## dipotassium tetrabromozincate in Pnma, (001) facet
ML-r2SCAN+rVV10 results
E$_{SS}$ − E$_V$ (filled surface states): 0.194 eV

## barium calcium niobate in P$\bar{3}$m1, (10$\bar{1}$0) facet
ML-DFT (r2SCAN) results
E$_{SS}$ − E$_V$ (filled surface states): 0.135 eV

## Mo$_4$Y$_2$RbCsO$_{16}$ in P$\bar{1}$, (11$\bar{1}$) facet
ML-DFT (r2SCAN) results
E$_{SS}$ − E$_V$ (filled surface states): 0.249 eV

## SnPbO$_4$ in P2/c, (101) facet
ML-DFT (r2SCAN) results
E$_{SS}$ − E$_V$ (filled surface states): 0.318 eV

## ordered Si$_{0.5}$Ge$_{0.5}$O$_2$ in I4$_1$/a, (101) facet
ML-DFT (r2SCAN) results
E$_{SS}$ − E$_V$ (filled surface states): 0.70 eV

## Sn$_2$Cs$_2$O$_3$ in R$\bar{3}$m, (0001) facet
ML-DFT (r2SCAN) results
E$_{SS}$ − E$_V$ (filled surface states): 0.158 eV

## Gd2Si2O7 in P21/m, (20-1) surface
ML-DFT (r2SCAN) results
E$_{SS}$ − E$_V$ (filled surface states): 0.56 eV

## B3As2P in Cmc21, (100) surface
ML-DFT (r2SCAN) results
E$_{SS}$ − E$_V$ (filled surface states): 0.176 eV

## Ru$_2$Li$_2$FrF$_{15}$ in P6$_3$/m, (21$\bar{3}$0) facet
ML-DFT (r2SCAN) results
E$_{SS}$ − E$_V$ (filled surface states): 0.286 eV

## SrSbSe2F in Pca21, (010) surface
ML-DFT (r2SCAN) results
E$_{SS}$ − E$_V$ (filled surface states): 0.166 eV

## NbNdNaKO$_5$ in P4/nmm, (113) facet
ML-DFT (r2SCAN) results
E$_{SS}$ − E$_V$ (filled surface states): 0.257 eV

## Ca$_3$PI$_3$ in I4$_1$32, (310) facet
ML-r2SCAN+rVV10 results
E$_{SS}$ − E$_V$ (filled surface states): 0.391 eV

## chromic arsenate in Pnma, (101) facet
ML-r2SCAN+U results
E$_{SS}$ − E$_V$ (filled surface states): 0.268 eV

## lanthanum metaborate in Ibam, (100) facet
ML-DFT (r2SCAN) results
E$_{SS}$ − E$_V$ (filled surface states): 0.333 eV

## barium fluosilicate in R$\bar{3}$m, (01$\bar{1}$2) facet
ML-DFT (r2SCAN) results
E$_{SS}$ − E$_V$ (filled surface states): 0.421 eV

## Cd$_3$ZnPr$_2$Na$_2$S$_8$ in P$\bar{1}$, (001) facet
ML-DFT (r2SCAN) results
E$_{SS}$ − E$_V$ (filled surface states): 0.220 eV